# Properties predicted by machine learning for possibly hypothetical materials (not simulated directly)

amorphous Bi95Al5 oxide was studied in ML-r2SCAN (remark: a learned potential made the glass), where its static relative permittivity ε_r equals 24.8.
Within ML-HSE06 + spin-orbit coupling, the InAs0.9375P0.0625/In0.6875Ga0.3125As0.8125P0.1875 heterojunction grown on GaSb(001) (remark: this method failed a lab check) is found to have a CBO (second layer − the first layer) of 0.07 eV.
the KTaO3/SrZrO3 heterojunction grown on SrTiO3(001) was studied in an ML model of a dielectric-dependent hybrid + spin-orbit coupling (remark: this method failed a lab check), where its CBO (second layer − the first layer) equals 1.93 eV.
YZrIr4Al2 (space group P-6m2) was studied in ML-r2SCAN, where its ω_p equals 3.86 eV.
Within ML-r2SCAN, the (0001) surface of Ti2Zr5Si4N4 (space group P63/mmc) is found to have an electron work function of 4.89 eV.
C18H13FN2Se (space group P-1, triclinic) was studied in ML-r2SCAN+rVV10, where its CBM effective mass equals 5.7 m₀.
Mn7Ni2Be11Ge10O40 (space group R-3m, rhombohedral) was studied in ML-r2SCAN+U, where its estimated band gap equals 2.47 eV.
Within ML-r2SCAN, AgTi8Ca4Sr3 (space group P4/mmm, tetragonal) is found to have a formation energy from the elements of 0.15 eV/atom.
La36Mo5O72W (space group P-1, triclinic) was studied in ML-HSE06, where its estimated band gap equals 3.75 eV.
Within ML-RPBE, the (01-12) face of GaScCO (space group R-3m, rhombohedral) is found to have a hydrogen adsorption energy calculated with the RPBE functional of -0.25 eV.
SiO2/HfO2 (amorphous, oxide dipole layer with Mg/Ho = 50/50, Mg + Ho dose: 10.9×10¹⁴ atoms/cm²) was studied in ML-r2SCAN (remark: a learned potential made the glass; this method failed a lab check; the HfO2 is largely crystalline), where its V_th shift equals -0.335 V.
The (112) face of Ga2YEr (space group Cmcm, orthorhombic) was studied in ML-r2SCAN, where its electron work function equals 3.68 eV.
Sn–Sb–Se glass (15 at.% Sn, 80 at.% Sb and 5 at.% Se) was studied in ML-r2SCAN+rVV10 (remark: a learned potential made the glass), where its energy of formation ΔE_f equals 0.08 eV/atom.
amorphous SiO2/HfO2 with a mixed-oxide dipole layer (50% Rb, 50% Cs) was studied in ML-r2SCAN (remark: a learned potential made the glass; this method failed a lab check; the HfO2 is largely crystalline), where its V_th shift equals -2.153 V.
Within ML-r2SCAN, amorphous Cu oxide (remark: a learned potential made the glass) is found to have a static relative permittivity ε_r of 13.5.
Cu3AlTi2Dy4O16 (space group P-1, triclinic) was studied in ML-r2SCAN, where its CBM effective mass equals 2.54 m₀.
ZnGa2SnN4 (space group I-4) was studied in ML-r2SCAN, where its estimated band gap equals 1.07 eV.
Within ML-r2SCAN, amorphous SiO2/HfO2 with an oxide layer of 75% Pm and 25% Te (remark: a learned potential made the glass; this method failed a lab check; the HfO2 is largely crystalline) is found to have a V_th shift of -0.529 V.
Within ML-r2SCAN, ZnFeZr2C (space group P4/mmm, tetragonal) is found to have an ω_p of 2.95 eV.
Within ML-r2SCAN with HSE06 band edges, the interface between AuCu and 3C-SiC (110) (remark: this method failed a lab check) is found to have a Schottky barrier Φ_n of 0.55 eV.
bilayer Ta2NiS6 was studied in ML-r2SCAN+rVV10 (remark: this method failed a lab check), where its separation work equals 0.328 J/m^2.
Within ML-r2SCAN+U, ScInSi2O7 (space group C2, monoclinic) is found to have a formation energy from the elements of -3.05 eV/atom.
The (11-1) face of Fe2Mg13O16 (space group C2/m, monoclinic) was studied in ML-r2SCAN, where its ionization potential equals 4.18 eV.
CdAg2SiTe4 (space group P-31m, trigonal) was studied in ML-r2SCANh, where its high-frequency relative permittivity equals 10.5.
Within ML-r2SCAN and r2SCAN+rVV10, GdOI (space group P4/nmm, tetragonal) is found to have a low-frequency dielectric constant of 12.0.
Within ML-r2SCAN+rVV10, the (10-13) face of Sn4Cd2Pb3 (space group P6_3/mmc, hexagonal) is found to have an electron work function of 4.10 eV.
Ge–As–S glass (13 at.% Ge, 64 at.% As and 23 at.% S) was studied in ML-r2SCAN+rVV10 (remark: a learned potential made the glass), where its mass density equals 4.14 g/cm^3.
Al0.53Si0.26Ta0.21Ox glass was studied in ML-r2SCAN (remark: a learned potential made the glass), where its estimated E_g (with band tails) equals 3.87 eV.
Within ML-r2SCAN, Co3Ni8Pt4 (space group P-1) is found to have an estimated band gap of 0.00 eV.
The (100) surface of BaO (space group Fm-3m) was studied in ML-r2SCAN+rVV10, where its ionization potential equals 3.11 eV.
Cu3VS4 (100)/SrO2 (001) was studied in ML-r2SCAN+rVV10 (remark: this method failed a lab check), where its interface separation energy equals 0.68 J/m^2.
Within ML-HSE06 on a learned potential's paths, Ba migration by the vacancy mechanism in Ba2GeO4 (space group Cmce) (charge: 2, path: the easiest) is found to have an activation energy for migration of 1.30 eV.